These calculated values have been blurred a little, so none is exact.

Our approximate HSE06 estimate of the metastable (0/-) acceptor level above the valence band for F on O's site next to Sr on Zr's site in monoclinic ZrO2 (P21/c) is 0.77 eV.
Here the metastable (0/-) acceptor level above the valence band for a complex of the hydrogen interstitial and an oxygen vacancy in α-quartz silica (No. 154) is given by approximate HSE06 as 5.2 eV.
With approximate HSE06, the metastable (3+/2+) triple donor level above the valence band for a complex of nitrogen substituting for oxygen and gallium substituting for silicon in α-quartz silica (No. 154) (remark: the host may rearrange around Ga_Si–N_O(+3); Ga_Si–N_O(+3) may not be converged) is about 1.30 eV.
In the approximate r2SCAN description of Si on In's site next to a vacancy of In in bixbyite In2O3 (Ia-3), the metastable (0/-) acceptor level above the valence band is about 1.2 eV.
What does approximate HSE06 give for the metastable (2+/+) double donor level above the valence band of a complex of a nitrogen vacancy and fluorine substituting for oxygen in sinoite (disilicon dinitride oxide) (remark: F_O–v_N can rearrange into a lower defect)? about 2.4 eV.
Entry for a complex of magnesium substituting for gallium and carbon substituting for nitrogen in gallium nitride (GaN): approximate r2SCAN metastable (0/-) acceptor level above the valence band = 0.49 eV.
The metastable (0/-) acceptor level above the valence band for carbon substituting for oxygen in m-hafnium oxide, according to approximate HSE06, is about 2.81 eV.
For a titanium vacancy in tetragonal strontium titanate (No. 140) (remark: sensitive to the host's soft mode; the perfect host can distort, which the reference lacks; v_Ti can rearrange into a lower defect), the metastable (3-/4-) transition level above the valence band at the approximate HSE06 level of theory is 0.44 eV.
For a complex of the hydrogen interstitial and carbon substituting for oxygen in monoclinic hafnium oxide (remark: C_O–H_i(+5) may not be converged), the metastable (6+/5+) transition level above the valence band at the approximate HSE06 level of theory is about 0.67 eV.
With exchange and correlation described by approximate PBE0, the metastable (0/-) acceptor level above the valence band for a complex of silicon substituting for lanthanum and nitrogen substituting for oxygen in A-type lanthanum oxide is about 5.1 eV.
Based on approximate r2SCAN, the metastable (-/2-) double acceptor level above the valence band for a complex of yttrium substituting for titanium and magnesium substituting for titanium in anatase titanium dioxide is estimated at about 1.0 eV.
Method: approximate PBE0; property: metastable (-/2-) double acceptor level above the valence band; structure: a complex of yttrium substituting for hafnium and nitrogen substituting for oxygen in monoclinic hafnium oxide; value: 2.20 eV.
Q: What is the approximate HSE06 metastable (2+/+) double donor level above the valence band for a complex of silicon substituting for aluminum and silicon substituting for aluminum in alpha-alumina? A: 6.9 eV.
If approximate r2SCAN is used for a silicon self-interstitial in silicon (Si), the resulting metastable (+/0) donor level above the valence band is 0.10 eV.
This section concerns Si on Hf's site next to interstitial H in HfZrO4 (Pc, an ordered alloy), whose metastable (+/0) donor level above the valence band in approximate r2SCAN is 4.1 eV.
Result for the hydrogen interstitial in low quartz (silica), approximate r2SCAN level, metastable (0/-) acceptor level above the valence band: 3.8 eV.
The approximate HSE06 number for the metastable (-/2-) double acceptor level above the valence band of a complex of zirconium substituting for hafnium and fluorine substituting for oxygen in ferroelectric orthorhombic hafnium oxide is 5.53 eV.
